Estimated by a model fitted to DFT

4H-SiC (P63mc), Ge on Si's site next to interstitial Na / estimated HSE06 hybrid DFT / E$_b$ (Fermi energy at the valence band edge, positive if bound): 0.09 eV
baddeleyite-type HfO$_2$, Hf-site In next to a Hf vacancy / ML-predicted HSE06 hybrid DFT / E$_b$ ($\mathrm{In_{Hf}}^{-}$ + $\mathrm{V_{Hf}}^{2-}$ -> ($\mathrm{In_{Hf}}$-$\mathrm{V_{Hf}}$)$^{3-}$, positive if bound): 0.08 eV